a Nb(110) contact to monolayer SnS was studied in ML-r2SCAN+rVV10, where its unrelaxed W_sep equals 4.46 J/m2. Within ML-r2SCAN, a (010) slab of V2Ir5Pd (Amm2, orthorhombic) is found to have an electron work function of 4.88 eV.